These calculated values have been blurred a little, so none is exact.

For a nearest-neighbor Hᵢ–F_O pair in bromellite (beryllia), the approximate HSE06 (−2/0) transition level below the conduction band is about 0.89 eV.
For reference, the approximate HSE06 (0/+2) transition level below the conduction band for a nearest-neighbor F_O–F_O pair in cubic scandium(III) oxide is 0.26 eV.
In the approximate HSE06 description of a nearest-neighbor Liᵢ–C_Si pair in quartz (silicon dioxide) (P3₂21, #154) (remark: C_Si–Li_i can rearrange into a lower defect), the (−1/0) acceptor level below the conduction band is about 1.86 eV.
Question: For La on Zr's site in HfZrO4 (Pc, an ordered alloy), what is the (−1/0) acceptor level below the conduction band in approximate HSE06? Answer: about 4.90 eV.
The approximate HSE06 functional places the (+1/+2) double donor level below the conduction band for a nearest-neighbor Zr_Ga–N_O pair in β-gallia (C2/m, #12) at about 2.71 eV.
In the case of a nearest-neighbor Zn_Sn–In_Sn pair in rutile stannic oxide (remark: the host may rearrange around In_Sn–Zn_Sn(-1)), the (−2/−1) double acceptor level below the conduction band from approximate HSE06 is 1.29 eV.
The table lists the approximate HSE06 (+2/+3) triple donor level below the conduction band for a nearest-neighbor N_O–Ga_Hf pair in monoclinic ordered Hf₀.₅Zr₀.₅O₂ (Pc, #7, long-range-ordered alloy) as about 3.75 eV.
Here the (−1/0) acceptor level below the conduction band for Re on Mo's site next to a vacancy of Mo in 2H-MoS2 (P63/mmc) is given by approximate HSE06 as 1.6 eV.
Property: (0/+1) donor level below the conduction band; system: a nearest-neighbor Cᵢ–As_Si pair in diamond cubic elemental silicon; approximate HSE06 value: about 0.53 eV.
Property: (−7/−6) transition level below the conduction band; system: a nearest-neighbor Ta_Hf–Sr_Hf pair in orthorhombic hafnium dioxide (HfO₂) (Pca2₁, #29) (remark: some electrons of Sr_Hf–Ta_Hf(-6) may be the host's own; Sr_Hf–Ta_Hf(-6) may not be converged; Sr_Hf–Ta_Hf(-7) may not be converged; some electrons of Sr_Hf–Ta_Hf(-7) may be the host's own); approximate HSE06 value: about -0.1 eV.
Approximate HSE06 puts the (+2/+4) transition level below the conduction band for Cl on O's site next to N on O's site in beta-Ga2O3 (C2/m) (remark: Cl_O–N_O(+4) may not be converged) at about 3.6 eV.
For the (−2/−1) double acceptor level below the conduction band of a nearest-neighbor C_N–Al_Si pair in beta-trisilicon tetranitride (P6₃/m, #176), approximate HSE06 yields about 2.9 eV.
For a system consisting of O on C's site next to interstitial N in 4H-SiC (P63mc) (remark: O_C–N_i(+1) can rearrange into a lower defect; O_C–N_i(0) can rearrange into a lower defect; O_C–N_i can rearrange into a lower defect), the approximate HSE06 (0/+1) donor level below the conduction band is about 0.96 eV.
The predicted (−3/−1) transition level below the conduction band for a nearest-neighbor Cuᵢ–C_O pair in sapphire (aluminium oxide) (remark: the host may rearrange around C_O–Cu_i(-3); a level of C_O–Cu_i may be missing), using approximate HSE06, is about -0.55 eV.
